# Approximate values from a learned model for known or invented materials (not calculations)

When S69As19Ge12 glass is calculated with an ML model of a learned potential, the ρ is 2.59 g/cm3. We ran ML-hybrid DFT (HSE06) on monoclinic indium zirconium fluoride (InZrF5) (C2/c) and found that its estimated Eg is 4.27 eV. We ran ML-DFT (r2SCAN) on tetragonal scandium aluminum antimonide (Sc5AlSb2) (I4/mcm) and found that its intraband plasma frequency is 1.99 eV. We ran ML-DFT (r2SCAN) on tetragonal barium iron oxide (BaFe2O3) (I4_1/amd) (remark: without LO-TO splitting) and found that its highest optical phonon frequency at Γ is 605 cm-1. When SnO monolayer supported on ZrSiSe is calculated with ML-r2SCAN+rVV10, the unrelaxed separation energy per unit area is 0.34 J/m2. When orthorhombic intermetallic Ba2Pt3Ga5 (Ibam) is calculated with ML-DFT (r2SCAN), the E_form is -0.79 eV per atom. We ran ML-RPBE on the (130) surface of CaPbMgSnTe4 (Pmmm) and found that its RPBE adsorption energy of O is 0.88 eV. When ReTeS (F-43m) is calculated with ML-r2SCAN+rVV10, the E_form is -0.34 eV per atom.